Learned estimates of DFT results for real and hypothetical materials (not simulated directly).

| Crystal | Symmetry | Case | Method | Mean hole mass in HSE06 [mₑ] |
|---|---|---|---|---|
| CuAg₃Te₂S₆ | P2₁, #4 | carriers: holes | ML-HSE06 with spin-orbit coupling where it matters, averaged at 300 K, over all directions | 1.06 |